crystal, symmetry, system, method, remark, result
Nd2MgVO6, "P21/c, no. 14", -, ML-r2SCAN+U, -, modulus of rigidity (G) 86 GPa
Al0.625Ga0.375P/Al0.3125Ga0.6875P on InP(001), -, -, ML-HSE06+SOC, this method failed a lab check, barrier height for electrons going from Al0.625Ga0.375P to Al0.3125Ga0.6875P 0.04 eV
CaHfSe3, "Pnma, no. 62", "(111) face, from the bulk band edges", ML-HSE06, -, IP 5.69 eV
"In0.5Al0.125Ga0.375As/CdxMg1−xSe (x = 0.3125), coherently strained to (110)-oriented InP", -, -, ML-HSE06+SOC, this method failed a lab check, barrier height for electrons going from In0.5Al0.125Ga0.375As to Cd0.3125Mg0.6875Se 0.50 eV
aluminium (Al), -, dilute Li solute, ML-r²SCAN, -, solution enthalpy referenced to the pure solute element -0.17 eV
GaAlTiO5, "Pnma, no. 62", -, ML-r²SCAN, without LO-TO splitting, highest-frequency Γ mode without LO–TO splitting 921 1/cm
BiMgTe, "R-3m, no. 166", -, ML-r²SCAN, -, E_f -0.51 eV/atom
In0.5Al0.1875Ga0.3125As/Hg0.625Mg0.375S on InP(110), -, -, ML-HSE06+SOC, this method failed a lab check, barrier height for holes going from In0.5Al0.1875Ga0.3125As to Hg0.625Mg0.375S 0.99 eV
amorphous La60Ti27Hf13 oxide, -, -, ML-r²SCAN, a learned potential made the glass, static dielectric constant ε_0 24.2
TaSn2 on β-Ga2O3(001), -, -, ML-r²SCAN, -, γ_int 0.68 J m⁻²
La3Mg2Au3In, "Amm2, no. 38", -, ML-r²SCAN, -, plasma frequency ω_p 3.12 eV
"amorphous yttrium aluminum silicon oxide (Al/(Y+Al+Si) = 0.32, Si/(Y+Al+Si) = 0.05)", -, -, ML-HSE06, a learned potential made the glass, predicted bandgap energy with band tails included 5.12 eV
MnIr2O6, P-1, -, ML-r2SCAN+U+rVV10, -, bulk modulus 172 GPa
Fe5Pt4, I4/mmm, (110) surface, ML-r2SCAN+rVV10, -, E_surf 2.31 J m⁻²
Mg2Mo2InN5, "R3m, no. 160", -, ML-HSE06, -, predicted electronic band gap 0.83 eV
crystalline Ti3Ir/amorphous alumina interface, -, -, ML-r²SCAN, a learned potential made the glass, unrelaxed work of separation 4.01 J m⁻²
"β-Al0.25In0.25Ga1.5O3/β-(AlxGa1−x)2O3 (x = 0.625), coherently strained to (−201)-oriented β-Ga2O3", -, -, an ML model of a dielectric-dependent hybrid+SOC, this method failed a lab check, barrier height for electrons going from β-Al0.25In0.25Ga1.5O3 to β-Al1.25Ga0.75O3 0.90 eV
CoMn3(PO4)4, Pm, "P and Co on each other's sites, charge: 0", ML-r2SCAN+U, -, swap energy ΔE_swap for two nearby atoms 2.07 eV
RhTl2O6, P42/mnm, -, ML-r²SCAN, -, predicted electronic band gap 0.00 eV
Ca5Te2As2Se6, "P1, no. 1", -, ML-r2SCAN+rVV10, -, predicted electronic band gap 0.86 eV
"aluminum arsenide/InxAl1−xAs (x = 0.5), coherently strained to (001)-oriented AlAs0.9375P0.0625", -, -, ML-HSE06+SOC, this method failed a lab check, barrier height for electrons going from AlAs to In0.5Al0.5As -0.01 eV
PrHg (110) [Pm-3m] on top of MgAl2Se4 (0001) [R-3m], -, -, ML-r2SCAN+rVV10, this method failed a lab check, interfacial work of separation 0.49 J m⁻²
GaAs0.1875Sb0.8125/In0.3125Al0.6875As on Ge(110), -, -, ML-HSE06+SOC, this method failed a lab check, barrier height for holes going from GaAs0.1875Sb0.8125 to In0.3125Al0.6875As 1.24 eV
"amorphous Se-Ge-As (23 at.% Ge and 9 at.% As, balance Se)", -, -, ML-r2SCAN+D3, a learned potential made the glass, E_form -0.13 eV/atom
"BaHfxTi1−xO3 (x = 0.75)/BaxPb1−xSnO3 (x = 0.5), coherently strained to (001)-oriented La0.5Y0.5Al0.5Lu0.5O3", -, -, an ML model of a dielectric-dependent hybrid+SOC, this method failed a lab check, barrier height for holes going from BaHf0.75Ti0.25O3 to Ba0.5Pb0.5SnO3 -0.25 eV
R-3m RbLaSe2(0001) on Fd-3m Ge(100), -, -, ML-r2SCAN+rVV10 with HSE06 band edges, -, barrier height for holes going from RbLaSe2 to Ge -0.49 eV
In2Se5, C2/m, V on In's site, "an ML model of the study of a defect (r2SCAN+rVV10, against HSE06's band edges, with one trapped carrier's self-interaction removed)", further charges may be stable, defect formation enthalpy at mid-gap E_F under the growth conditions most favourable to the defect 0.56 eV
"amorphous silicon yttrium phosphorus oxide (Y/(Si+Y+P) = 0.34, P/(Si+Y+P) = 0.14)", -, -, ML-r2SCAN+rVV10, a learned potential made the glass, mass density (ρ) 3.36 g/cm^3
PbZnO2, P21, -, ML-HSE06, -, high-frequency dielectric constant 4.80
"amorphous B-Ni-Ta (24 at.% Ni and 15 at.% Ta, balance B)", -, -, ML-r²SCAN, a learned potential made the glass, mass density (ρ) 8.97 g/cm^3
amorphous Ge14Se36Te50, -, -, ML-r2SCAN+rVV10, a learned potential made the glass, Young's modulus (Y) 16.8 GPa
Y5IrTe4, "I4/mmm, no. 139", -, ML-PBEsol+SOC, -, electrical resistivity at 300 K 63 μΩ-cm